All results below come from a machine-learned surrogate that estimates what the named method would give; none is a calculation or measurement. Some random noise has been added.

ML-estimated r2SCAN puts the relaxed work of adhesion for Ir(111) deposited over P at an areal density of 11.6 nm^-2 on OsO2(110) (rutile structure) (remark: not checked against measurements) at 1.32 J/m².
The ML-estimated r2SCAN number for the segregation energy of one vanadium atom in an interstitial position in the interfacial region of ReSi/Si(111) (remark: an idealized interface) is -2.06 eV.
For a single Sn atom replacing Ge at the interface of Ge(001) with an overlayer of amorphous Ti0.8Zr0.2O2 (remark: an idealized interface; a learned potential made the glass), we find the ML-estimated r2SCAN interface segregation energy (referenced to the dopant inside the semiconductor, negative if the best interface site attracts it) to be about 0.3 eV.
The short answer is that the ML-estimated HSE06 defect binding energy (pair and separate parts all uncharged, positive means bound) for GaSb (F-43m) with the Be-on-Ga substitution sitting right next to a single Ni interstitial is 1.6 eV.
ML-estimated r2SCAN | the Hf/Si(001) heterointerface hosting the O interstitial (remark: an idealized interface) | interfacial segregation energy (energy at the preferred interface site, taking the semiconductor interior as zero) | about -3.0 eV
In this work, the pair binding energy for an extra N atom between lattice sites immediately neighbouring an interstitial Ag atom in SiGe, ordered as zinc blende (the real alloy is random) (remark: all defects neutral) at the ML-estimated HSE06 level is 1.4 eV.
As for one Mn atom in an interstitial position at the interface between Nb3Ga and Si(111) (remark: an idealized interface), the segregation energy (dopant energy at the best interface site minus that inside the semiconductor) with ML-estimated r2SCAN comes out at -2.7 eV.
In this work, the relaxed work of separation (cost per unit area of detaching the film, with the impurity on the more favourable face) for the interface between Ba(110) and rock salt-type TiN(110) containing H impurities at 1.1e15 cm⁻² (remark: this method has passed no lab check, and failed one on pairs that react) at the ML-estimated r2SCAN+rVV10 level is 2.2 J/m2.
Applied to the BaSi6 (relaxed from COD 8103027)/Si(001) heterointerface hosting the C_Si substitutional defect (remark: an idealized interface), ML-estimated r2SCAN gives the segregation energy (negative when the best interface site is more stable than a site inside the semiconductor) as 0.31 eV.
ML-estimated HSE06 predicts the neutral-state binding energy for interstitial Al with the Y-on-Zn substitution as its nearest neighbour in ZnTe (F-43m) to be 0.6 eV.
We report the ML-estimated r2SCAN+rVV10 relaxed work of separation (impurity left on the energetically preferred surface) for Cu(001) on V2O5(001) (shcherbinaite structure) with 13.1 S atoms per square nanometre between them (remark: this method failed a lab check: a work of adhesion's change between two substrates) as 0.5 J/m².
The ML-estimated HSE06 value of the neutral binding energy (referenced to the two isolated neutral defects, positive if pairing is favoured) for a complex of interstitial N and Mg on a host lattice site at nearest-neighbour separation in Ge (Fd-3m) is about 1.53 eV.
ML-estimated HSE06 predicts the binding energy (cost of moving the two defects far apart, all species neutral) for AlAs in which the Al vacancy has captured one Ru atom in an interstitial position to be 3.9 eV.
Modelling the H_i defect at the interface of EuSi2 on Si(110) (remark: an idealized interface) with ML-estimated r2SCAN, one finds that the interfacial segregation energy is -1.8 eV.
